ML estimates for known or invented materials (not calculations).

Rh(001) on top of NaCl(001) (rock salt type) | ML-r2SCAN+rVV10 with HSE06 band edges | n-type Schottky barrier 2.67 eV
Hf(0001) on SrF2(111) (fluorite structure) | ML-r2SCAN+rVV10 with HSE06 band edges | n-type Schottky barrier 2.18 eV
Sr(111) on top of PbF2(110) (fluorite type) | ML-r2SCAN+rVV10 with HSE06 band edges | n-type Schottky barrier 1.44 eV
CuPd(110) on top of KBr(110) (rock salt type) | ML-r2SCAN+rVV10 with HSE06 band edges | n-type Schottky barrier 2.36 eV